Estimated by a model fitted to DFT

surrogate r2SCAN+rVV10 gives cubic ScB12(111) grown on hexagonal WN(0001) an interfacial work of separation of 7.1 J/m2.

surrogate r2SCAN+rVV10 gives tetragonal NbPd3(112) grown on fcc Cu(111) an interfacial work of separation of 3.6 J/m2.